Rough figures, taken from calculations and perturbed at random

We ran approximate HSE06 on N in place of one O atom paired with a H_i interstitial in quartz (SiO2) (space group P3221) and found that its binding energy (positive if they attract) (between neutral defects) is 5.79 eV.

We ran approximate HSE06 on the C_O-C_O complex in monoclinic ZrO2 (remark: a level of C_O–C_O may be missing) and found that its -2/-4 transition level relative to the CBM (downward) is 0.37 eV.

When a complex of Mg replacing a Hf atom and substitutional Mg on the Hf sublattice in HfZrO4 (space group Pc) (an ordered alloy) is calculated with approximate HSE06 (remark: Mg_Hf–Mg_Hf(-4) can rearrange into a lower defect; Mg_Hf–Mg_Hf(-4) may not be converged), the energy released by the reaction Mg_Hf(-2) + Mg_Hf(-2) → Mg_Hf–Mg_Hf(-4) is -0.44 eV.

When the Al_La-Zr_La complex in hexagonal La2O3 is calculated with approximate HSE06, the charge-conserving binding energy for Al_La(0) + Zr_La(+1) → Al_La–Zr_La(+1) is 0.48 eV.

When a Ti atom occupying an Al site beside Si at an Al site in α-Al2O3 is calculated with approximate HSE06, the binding energy of the pair in charge state +1 is 0.31 eV.

We ran approximate HSE06 on the O monovacancy in the first coordination shell of Mg at a site normally held by Ti in anatase TiO2 (space group I41/amd) and found that its binding energy of the neutral pair is 5.48 eV.

We ran approximate HSE06 on the Mn_Ga-Si_Ga pair in wurtzite GaN and found that its ε(+1/0) above the valence band maximum is 1.16 eV.

We ran approximate r2SCAN on the In_Mg-V_Mg pair carrying total charge -1 in rock-salt MgO and found that its kinetic barrier to long-range diffusion (in all three dimensions) is 2.04 eV.

We ran approximate HSE06 on the first-neighbour pair formed by Hf occupying one Ga site and substitutional Sn on the Ga site in β-Ga2O3 and found that its binding energy with pair and constituents neutral is -0.52 eV.

When a S_N substitution next to yttrium substituting for aluminum in wurtzite AlN is calculated with approximate HSE06 (remark: at or just beyond a band edge in HSE06), the ε(0/-1) referenced to the valence band edge is 5.57 eV.

When a complex of a Mg_Si substitution and S on the C site in 4H-SiC (space group P63mc) is calculated with approximate HSE06, the neutral-state association energy is 6.02 eV.

When a nearest-neighbor pair of the Zn vacancy and a vacant S site in zinc-blende ZnS is calculated with approximate HSE06, the transition level above valence band (0/-2) is 2.4 eV.

We ran approximate HSE06 on substitutional Y on the Hf site directly beside C occupying one O site in monoclinic HfO2 and found that its energy gain upon C_O(+4) + Y_Hf(-1) → C_O–Y_Hf(+3) is 0.66 eV.

We ran approximate HSE06 on the first-neighbour pair formed by one S atom in place of a host Si atom and P substituting for Si in diamond cubic Si (space group Fd-3m) and found that its binding energy (positive if they attract) (between neutral defects) is 1.1 eV.

We ran approximate HSE06 on an O_As substitution in cubic GaAs (remark: the host may rearrange around O_As(-1)) and found that its transition level above valence band (+1/-1) is 0.48 eV.

When the Cl_S-H_i pair in bulk 2H-WS2 is calculated with approximate HSE06, the complex binding energy with E_F at the valence band's top is -0.05 eV.

When Al on Y's site next to F on O's site in cubic Y2O3 (space group Ia-3) is calculated with approximate HSE06, the fixed-charge binding energy for Al_Y(0) + F_O(-1) → Al_Y–F_O(-1) is 0.44 eV.

We ran approximate HSE06 on the O-on-S substitution with a vacant Mo site as its nearest neighbour in bulk 2H-MoS2 and found that its 0/-1 ionization level above the VBM is -0.12 eV.

When Cu migration by the vacancy mechanism in ZnSe (space group F-43m) (zinc-blende, on Zn's site, paired with a vacancy of Zn, charge -2, unpaired electrons: 1) is calculated with approximate HSE06, the energy barrier for diffusion (excluding formation) (in all three dimensions) is 1.18 eV.

When the nearest-neighbour pair of one N atom in place of a host O atom and H at an interstitial site in cubic Sc2O3 (space group Ia-3) is calculated with approximate HSE06, the position of the +3/0 level above the VBM is 1.97 eV.

We ran approximate HSE06 on S on the O site in α-quartz GeO2 (space group P3121) (remark: the host may rearrange around S_O(+2)) and found that its transition level above valence band (+2/+1) is 1.6 eV.

We ran approximate HSE06 on the B_N-B_N pair in bulk hexagonal BN and found that its stabilization energy of the pair in B_N(-1) + B_N(-1) → B_N–B_N(-2) is 0.97 eV.

We ran approximate HSE06 on substitutional Si on the Al site with the Al monovacancy as its nearest neighbour in zinc-blende AlAs (remark: Si_Al–v_Al can rearrange into a lower defect; v_Al can rearrange into a lower defect) and found that its binding energy of the complex formed via Si_Al(+1) + v_Al(-2) → Si_Al–v_Al(-1) is 0.74 eV.

We ran approximate HSE06 on a missing indium atom in bixbyite In2O3 (remark: the host may rearrange around v_In(+1)) and found that its +1/0 ionization level above the VBM is 1.31 eV.

We ran approximate HSE06 on substitutional Ga on the Zn site and Ga on the Zn sublattice side by side in crystalline InGaZnO4, with Ga and Zn ordered in rows and found that its Fermi-level-dependent binding energy at the valence band's top is -0.27 eV.

When In on Ge's site next to In on Ge's site in germanium is calculated with approximate HSE06, the binding energy associated with In_Ge(-1) + In_Ge(-1) + 2 h⁺ → In_Ge–In_Ge(0) is 0.05 eV.

When F substituting for O next to Si replacing a Hf atom in zircon-type HfSiO4 is calculated with approximate HSE06, the pair binding energy at total charge +2 is 1.05 eV.

We ran approximate r2SCAN on the interstitial N atom with charge -1 in LaAlO3 (rhombohedral) and found that its long-range migration barrier (in all three dimensions) is 1.79 eV.

We ran approximate HSE06 on a nearest-neighbor pair of a silicon atom occupying a nitrogen site and phosphorus replacing a silicon atom in β-Si3N4 (remark: P_Si–Si_N(-2) can rearrange into a lower defect; P_Si–Si_N can rearrange into a lower defect) and found that its charge-conserving binding energy for P_Si(-1) + Si_N(-1) → P_Si–Si_N(-2) is 3.57 eV.

We ran approximate r2SCAN on Mn_Ti with a neighbouring V_Ti in TiSi2 (C54) and found that its rate-limiting migration barrier (along [0 1 1]) is 4.27 eV.

We ran approximate r2SCAN on palladium migration by the vacancy mechanism in Al (space group Fm-3m) (fcc, on Al's site, paired with a vacancy of Al) and found that its migration energy (in all three dimensions) is 0.97 eV.

When vacancy-assisted diffusion of substitutional vanadium on Ti sites in hcp titanium (space group P6₃/mmc) is calculated with approximate r2SCAN (remark: The search reached its limit of time before it had tried every likely hop, so a lower path is likelier than usual), the migration barrier for 3D diffusion is 1.29 eV.